Within ML-HSE06, K2NaLiO2 (Ibam) is found to have a predicted least direct gap of 4.39 eV. Within ML-HSE06, C12H16Cl2Po3Se (P-1, triclinic) is found to have a predicted least direct gap of 2.83 eV. Within ML-HSE06, KNiO3 (Pnma) is found to have a predicted least direct gap of 2.70 eV. Ge2La6MnS14 (P3, trigonal) was studied in ML-r2SCAN, where its predicted least direct gap equals 1.79 eV. HgMg3S4 (P-43m, cubic) was studied in ML-r2SCANh, where its predicted least direct gap equals 3.07 eV. AgBr3CsNa (C2/m, monoclinic) was studied in ML-r2SCAN+rVV10, where its predicted least direct gap equals 2.90 eV. Br4Cs2GeI2 (I4/mmm, tetragonal) was studied in ML-HSE06, where its predicted least direct gap equals 1.05 eV. Within ML-HSE06, Li4OI2 (I4/mmm) is found to have a predicted least direct gap of 5.43 eV. Within ML-r2SCAN+U, SO (sulphur monoxide) (P1, triclinic) is found to have a predicted least direct gap of 2.33 eV. F2K4Te (I4/mmm, tetragonal) was studied in ML-r2SCAN+rVV10, where its predicted least direct gap equals 2.86 eV. BaFKNaO4Ta (P21/c, monoclinic) was studied in ML-r2SCAN, where its predicted least direct gap equals 4.83 eV. Bi5Br6F9 (R-3, rhombohedral) was studied in ML-r2SCAN0, where its predicted least direct gap equals 5.31 eV.